{"formula": "Ge0.15625Si0.84375/tin heterojunction grown on Ge(110)", "xc": "ML-HSE06+SOC", "remark": "this method failed a lab check", "conduction band step from Si0.84375Ge0.15625 to Sn [eV]": 0.16}
{"formula": "zirconium sulfide (ZrS2)", "sg": "P-3m1, #164", "case": "Li_i, in the growth regime where the defect forms most readily", "xc": "ML-r2SCAN+rVV10 with HSE06 band edges", "remark": "further charges may be stable", "midgap formation energy [eV]": -0.71}
{"formula": "LaRu2 on 6H-SiC (000-1)", "xc": "ML-DFT (r2SCAN)", "interface energy E_int [J m-2]": 0.61}
{"formula": "terbium iridium carbide (TbIr2C2)", "sg": "P4/nmm, #129", "case": "(100) surface plane", "xc": "ML-DFT (r2SCAN)", "E_vac − EF [eV]": 4.19}
{"formula": "cesium potassium silver arsenide (Cs3KAg2As2)", "sg": "Pm, #6", "xc": "ML-r2SCAN+rVV10", "predicted VBM–CBM gap [eV]": 1.27}
{"formula": "AsLi2S4Tl", "sg": "I-42m, #121", "case": "V_Li^0, Li-rich growth conditions", "xc": "ML-DFT (r2SCAN)", "defect formation enthalpy ΔHf [eV]": 3.53}
{"formula": "As2Lu2O2Si(100) surface", "sg": "Ibam, #72", "xc": "ML-DFT (r2SCAN)", "surface energy γ [J m-2]": 0.81}
{"formula": "Ge9HfO24Zr2", "sg": "I-42m, #121", "case": "Sb_Ge", "xc": "ML-DD-RSH-CAM", "remark": "further charges may be stable", "(+1/0) thermodynamic transition level above the valence band edge [eV]": 5.57}
{"formula": "cubic gold (110) on cubic gallium antimonide (110)", "xc": "ML-r2SCAN+rVV10 with HSE06 band edges", "remark": "this method failed a lab check", "Schottky barrier to the conduction band [eV]": 0.53}
{"formula": "Rb3PdF5", "sg": "P6/mmm", "case": "(11-22) surface", "xc": "ML-DFT (r2SCAN)", "ionization energy [eV]": 4.77}
{"formula": "In", "sg": "Fd-3m, #227", "case": "Sn at infinite dilution", "xc": "ML-DFT (r2SCAN)", "heat of solution ΔH_sol from the pure element [eV]": 0.36}
{"formula": "cubic aluminum (100) on a rhombohedral PtCoO2 (01-12) substrate, coincidence cell 2", "xc": "ML-r2SCAN+rVV10", "remark": "this method failed a lab check", "ideal work of separation [J m-2]": 2.88}
{"formula": "C15H14O7", "sg": "P21", "xc": "ML-r2SCAN+rVV10", "formation enthalpy [eV atom⁻¹]": -0.36}
{"formula": "In0.3125Ga0.6875As0.3125Sb0.6875/Al0.5Ga0.5As0.625Sb0.375 heterojunction grown on GaAs(001)", "xc": "ML-HSE06+SOC", "remark": "this method failed a lab check", "valence band step from Al0.5Ga0.5As0.625Sb0.375 to In0.3125Ga0.6875As0.3125Sb0.6875 [eV]": 0.67}
{"formula": "Zn0.875Cd0.125S0.3125Se0.6875/In0.5625Ga0.4375As0.125P0.875 on GaAs(001)", "xc": "ML-HSE06+SOC", "remark": "this method failed a lab check", "conduction band step from Zn0.875Cd0.125S0.3125Se0.6875 to In0.5625Ga0.4375As0.125P0.875 [eV]": -0.02}
{"formula": "glassy 90WO3-10GeO2 (mol%)", "xc": "ML-r2SCAN+rVV10", "remark": "a learned potential made the glass", "mass density (ρ) [g/cc]": 5.23}
{"formula": "amorphous Mg51Zr21Hf15Al13 oxide", "xc": "ML-r2SCAN with HSE06's shift", "remark": "a learned potential made the glass; this method failed a lab check", "predicted Eg (Tauc) [eV]": 5.44}
{"formula": "monolayer bismuth oxybromide/platinum (111) interface", "xc": "ML-r2SCAN+rVV10", "unrelaxed work of separation W_sep [J m-2]": 0.48}
{"formula": "sodium thallium ruthenium oxide (Na3Tl2RuO6)", "sg": "C2/m, #12", "case": "(010) surface plane", "xc": "ML-RPBE", "O adsorption energy (RPBE) [eV]": 2.48}
{"formula": "BaCuLaTe2Se", "sg": "Cmcm", "case": "K on Ba's site, in the growth that favours it most", "xc": "ML-r2SCAN+rVV10 with HSE06 band edges", "remark": "further charges may be stable", "midgap formation energy [eV]": 0.11}
{"formula": "FeS bilayer", "xc": "ML-r2SCAN+rVV10", "remark": "this method failed a lab check", "W_sep [J m-2]": 0.329}
{"formula": "GeMgN2", "sg": "Pna2_1, #33", "case": "300 K", "xc": "ML-DFT (r2SCAN)", "isotopically pure lattice thermal conductivity [W m-1 K-1]": 71}
{"formula": "yttrium sulfide (YS4)", "sg": "P4/mcc, #124", "xc": "ML-DFT (r2SCAN)", "room-temperature resistivity [μΩ·cm]": 52}
{"formula": "glassy 64GeO2-23.6TiO2-6.2Nb2O5-6.2Sc2O3 (mol%)", "xc": "ML-r2SCAN+rVV10", "remark": "a learned potential made the glass", "Young's modulus [GPa]": 68}
{"formula": "aluminum (001) on top of strontium molybdate (001) (scheelite type)", "xc": "ML-r2SCAN+rVV10 with HSE06 band edges", "Schottky barrier to the conduction band [eV]": 0.57}
{"formula": "Bi2CaCd2Mg3Sb2", "sg": "P2/m, #10", "case": "V_Mg^0, Mg-rich growth conditions", "xc": "ML-DFT (r2SCAN)", "defect formation enthalpy ΔHf [eV]": 1.45}
{"formula": "V dissolved in Al at 600 K", "xc": "ML-DFT (r2SCAN)", "grain-boundary segregation free energy ΔG_seg [eV]": -0.22}
{"formula": "Au2CoIrSr16Tl2", "sg": "C2/m, #12", "xc": "ML-DFT (r2SCAN)", "formation enthalpy [eV atom⁻¹]": -0.25}
{"formula": "barium titanium platinum selenide (Ba2TiPt7Se2)", "sg": "I4/mmm, #139", "xc": "ML-DFT (r2SCAN)", "plasma frequency [eV]": 3.05}
{"formula": "BCIn12", "sg": "P-3m1, #164", "xc": "ML-DFT (r2SCAN)", "shear modulus μ [GPa]": 12.7}
{"formula": "cesium gallium bromide (CsGaBr4)", "sg": "Pnma, #62", "xc": "ML-hybrid DFT (HSE06)", "ε∞": 2.84}
{"formula": "glassy 94.2SiO2-5.8Ta2O5 (mol%)", "xc": "ML-r2SCAN+rVV10", "remark": "a learned potential made the glass", "Young's modulus [GPa]": 67}